Formula & Space group & Case & Functional & Ionization energy [eV] \\
\hline
C13H13N3O2 & P21 & (100) surface, from the bulk band edges & ML-r2SCAN meta-GGA & 5.30 \\
Pb14H20CoCuN4O12(-111) & P-1, triclinic & from the bulk band edges & ML-HSE06 hybrid DFT & 4.74 \\
CdCaBaSb2(010) & Cmc21, orthorhombic & from the bulk band edges & ML-HSE06 hybrid DFT & 2.78 \\
TiMg2Ba2P4(110) & P42/mcm, tetragonal & from the bulk band edges & ML-r2SCAN+rVV10 & 3.75 \\
ordered Sc2Se0.5S2.5(20-1) & P21, monoclinic & from the bulk band edges & ML-r2SCAN+rVV10 & 6.17 \\
Ag8SiS6(010) & Pmn21, orthorhombic & from the bulk band edges & ML-r2SCAN meta-GGA & 5.87 \\
WY2O6(100) & P212121, orthorhombic & from the bulk band edges & ML-HSE06 hybrid DFT & 7.61 \\
Hg5RbCl11(010) & C2/m, monoclinic & from the bulk band edges & ML-r2SCAN+rVV10 & 7.53 \\
OsLi4H6(01-12) & R-3c, rhombohedral & from the bulk band edges & ML-HSE06 hybrid DFT & 4.64 \\
K8As2Te & R-3m & (0001) surface, from the bulk band edges & ML-HSE06 hybrid DFT & 2.36 \\
CuBiF6(01-12) & R-3, rhombohedral & from the bulk band edges & ML-r2SCAN meta-GGA & 8.24 \\
Cd3SrS4(102) & I-42m, tetragonal & from the bulk band edges & ML-HSE06 hybrid DFT & 6.21 \\
Mg2SrO3(30-1) & C2/c, monoclinic & from the bulk band edges & ML-HSE06 hybrid DFT & 5.29 \\
C12H13ClO & Cc & (010) surface, from the bulk band edges & ML-r2SCAN meta-GGA & 5.46 \\
MgS2O5(001) & Pbcn, orthorhombic & from the bulk band edges & ML-HSE06 hybrid DFT & 7.54 \\
Hg2MgS3(010) & Cmc21, orthorhombic & from the bulk band edges & ML-HSE06 hybrid DFT & 6.67 \\